crystalline V3AlN4 on amorphous ZrO2 by ML-DFT (r2SCAN) (remark: a learned potential made the glass; this method failed a lab check) => effective metal work function 3.71 eV
Al3Cu on amorphous Al2O3 with 7 O/nm² between them by ML-DFT (r2SCAN) (remark: a learned potential made the glass; this method failed a lab check) => effective metal work function 3.55 eV